Estimates for ideal, clean interfaces

[surrogate r2SCAN+rVV10] Pm-3n Mo3Si(110) on P3121 GeO2(10-11) (remark: this method failed a lab check: work of separation): work of separation per unit area = 3.13 J/m^2
[surrogate r2SCAN+rVV10] hexagonal C(0001) covered by Ti3Al(0001): work of separation per unit area = 1.25 J/m^2
[surrogate r2SCAN+rVV10] I41md NbAs(001) on Pm-3m LuMg(111): work of separation per unit area = 3.39 J/m^2
[surrogate r2SCAN+rVV10] SrTiO3(110) covered by YGe3(010) (remark: this method failed a lab check: work of separation): work of separation per unit area = 1.5 J/m^2
[surrogate r2SCAN+rVV10] I-42d CaGeN2(101) on P-3m1 Hf2N2S(0001): work of separation per unit area = 1.49 J/m^2
[surrogate r2SCAN+rVV10] Ge3N4(10-10) covered by Ba3Nb2O8(01-12): work of separation per unit area = 1.76 J/m^2
[surrogate r2SCAN+rVV10] C2/m TaTe2(20-1) on P213 CoSi(111): work of separation per unit area = 1.94 J/m^2
[surrogate r2SCAN+rVV10] RbCaF3(110) covered by ScPtSb(110): work of separation per unit area = 1.31 J/m^2